# Estimates from a network trained on simulations for materials that may not exist (not calculations)

With ML-r²SCAN, we obtain for NiCrO4 in Cmcm (at 300 K) a lattice contribution to thermal conductivity in the isotopically pure limit of 13 W/m·K.
With ML-r²SCAN+rVV10, we obtain for a film of rhombohedral KLaS2(0001) on tetragonal SeO2(100) (remark: this method failed a lab check) a work per unit area to separate the interface into two free surfaces of 0.2 J/m².
With ML-r²SCAN, we obtain for monoclinic Ba2SrLa4Ga3Au5 in Cm a plasma frequency ω_p of 2.0 eV.
With ML-r²SCAN+rVV10, we obtain for trigonal ZrSi2Se6 in P3m1 a formation enthalpy of -0.8 eV per atom.
With ML-r²SCAN, we obtain for a (01-15) slab of rhombohedral Cr2GaC in R-3m a workfunction of 4.3 eV.
With ML-r²SCAN, we obtain for cubic Ra2YZrO6 in Fm-3m a shear modulus μ of 67 GPa.
With ML-r²SCAN, we obtain for the interface between FeGe and β-Ga2O3(-201) an interfacial energy of 1.7 J/m².
Calculations on GaAsP (37.5% P)/ZnSe, coherently strained to (110)-oriented GaAs with ML-HSE06 + SOC (remark: this method failed a lab check) yield a CBO (ZnSe − GaAs0.625P0.375) of -0.1 eV.